Learned estimates of DFT results for materials that may not exist (not simulated directly):

Calculations on amorphous Zn54In27Sb19 oxide with ML-r²SCAN+rVV10 (remark: a learned potential made the glass) yield a Young's modulus (Y) of 101 GPa. With ML-r²SCAN+rVV10, we obtain for a-Al<sub>0.42</sub>Si<sub>0.37</sub>La<sub>0.11</sub>Hf<sub>0.1</sub>O<sub>0.69</sub>N<sub>0.69</sub> (remark: a learned potential made the glass) a Young's modulus (Y) of 156 GPa.